Estimates for ideal, clean interfaces

Formula & Theory & Remark & Result \\
\hline
ThRh$_3$(100)/NaHF$_2$(01-12) interface & ML-predicted r2SCAN+rVV10 & this method failed a lab check: work of separation & work of separation per unit area 0.4 J/m^2 \\
FeAs$_2$(010)/Cu$_3$TaSe$_4$(110) interface & ML-predicted r2SCAN+rVV10 & - & work of separation per unit area 0.6 J/m^2 \\
MnIr(110)/V$_2$O$_5$(001) interface & ML-predicted r2SCAN+rVV10 & this method failed a lab check: work of separation & work of separation per unit area 2.2 J/m^2 \\
CoSi$_2$(110)/HoTl(110) interface & ML-predicted r2SCAN+rVV10 & - & work of separation per unit area 2.9 J/m^2 \\
R32 Ni3Se2(01-12) on F-43m AlSb(110) & ML-predicted r2SCAN+rVV10 & this method failed a lab check: work of separation & work of separation per unit area 1.3 J/m^2 \\
Pm-3m PrCd(110) on P-421m BaTe3(100) & ML-predicted r2SCAN+rVV10 & this method failed a lab check: work of separation & work of separation per unit area 1.8 J/m^2 \\
I4/m Nb5Se4(110) on P4/nmm HfSiS(001) & ML-predicted r2SCAN+rVV10 & - & work of separation per unit area 0.7 J/m^2 \\
Ag$_2$SiS$_3$(10-1)/Ca$_2$SnO$_4$(010) interface & ML-predicted r2SCAN+rVV10 & - & work of separation per unit area 0.8 J/m^2 \\
tetragonal PbTiO$_3$(100)/AlInP$_2$(001) [zincblende (100)] interface & ML-predicted r2SCAN+rVV10 & - & work of separation per unit area 1.2 J/m^2 \\
HfB$_2$(11-20)/LaRu$_2$(100) interface & ML-predicted r2SCAN+rVV10 & - & work of separation per unit area 4.4 J/m^2 \\
TmIn$_3$(111)/NbB$_2$(10-11) interface & ML-predicted r2SCAN+rVV10 & - & work of separation per unit area 2.1 J/m^2 \\
LiTl(100)/β-Co(100) interface & ML-predicted r2SCAN+rVV10 & - & work of separation per unit area 2.4 J/m^2 \\
Pt(111)/Ac(100) interface & ML-predicted r2SCAN+rVV10 & - & work of separation per unit area 4.1 J/m^2 \\
Pd$_7$Se$_4$(010)/CaZn$_2$P$_2$(0001) interface & ML-predicted r2SCAN+rVV10 & this method failed a lab check: work of separation & work of separation per unit area 1.5 J/m^2 \\
CsHgF$_3$(100)/MgTe(10-10) interface & ML-predicted r2SCAN+rVV10 & - & work of separation per unit area 1.5 J/m^2 \\
TaSi$_2$(10-11)/Ta$_2$Te$_3$(20-1) interface & ML-predicted r2SCAN+rVV10 & - & work of separation per unit area 0.8 J/m^2 \\
Bi(0001)/LaOF(100) interface & ML-predicted r2SCAN+rVV10 & this method failed a lab check: work of separation & work of separation per unit area 0.4 J/m^2 \\
LaBi(100)/Re(0001) interface & ML-predicted r2SCAN+rVV10 & - & work of separation per unit area 2.3 J/m^2 \\
P-6m2 ZrTe(10-10) on P-31m BaSb2O6(10-12) & ML-predicted r2SCAN+rVV10 & this method failed a lab check: work of separation & work of separation per unit area 0.7 J/m^2 \\
MgI$_2$(0001)/K$_3$Sb(10-10) interface & ML-predicted r2SCAN+rVV10 & - & work of separation per unit area 0.2 J/m^2 \\
Ca(110)/Mo$_3$Si(110) interface & ML-predicted r2SCAN+rVV10 & - & work of separation per unit area 2.4 J/m^2 \\
TiN(001) on LaGaO3(120) (orthorhombic perovskite structure) & ML-predicted r2SCAN+rVV10 & this method failed a lab check: a work of adhesion's change between two substrates & interface separation energy 1.2 J/m^2 \\
Cu$_3$Au(100)/hexagonal MoTe$_2$(0001) interface & ML-predicted r2SCAN+rVV10 & this method failed a lab check: work of separation & work of separation per unit area 1.2 J/m^2 \\
I4/mmm MoSi2(110) on I4/m Hf5Te4(110) & ML-predicted r2SCAN+rVV10 & - & work of separation per unit area 1.7 J/m^2 \\
I4/m Ti4O5(001) on Fm-3m TaN(100) & ML-predicted r2SCAN+rVV10 & - & work of separation per unit area 1.8 J/m^2 \\
Pbcn Mo2C(010) on Pnma Ca2Si(001) & ML-predicted r2SCAN+rVV10 & this method failed a lab check: work of separation & work of separation per unit area 2.5 J/m^2 \\
YB-terminated aluminium diboride-type YB$_2$(11−21)/Zn(0001) interface & ML-predicted r2SCAN+rVV10 & this method has passed no lab check, and failed one on pairs that react & interface separation energy 1.8 J/m^2 \\
R-3m B6O(01-12) on P63mc AlN(11-20) & ML-predicted r2SCAN+rVV10 & - & work of separation per unit area 3.8 J/m^2 \\
I41/amd Mo2N(101) on F-43m GaN(110) & ML-predicted r2SCAN+rVV10 & this method failed a lab check: work of separation & work of separation per unit area 3.8 J/m^2 \\
I4/mmm Ba2ZrO4(110) on R-3m CuInO2(01-12) & ML-predicted r2SCAN+rVV10 & - & work of separation per unit area 1 J/m^2 \\
Cr$_3$C$_2$(101)/ScAl$_3$(100) interface & ML-predicted r2SCAN+rVV10 & - & work of separation per unit area 3.7 J/m^2 \\
TaSb$_2$(001)/FeNi(001) interface & ML-predicted r2SCAN+rVV10 & - & work of separation per unit area 4.2 J/m^2 \\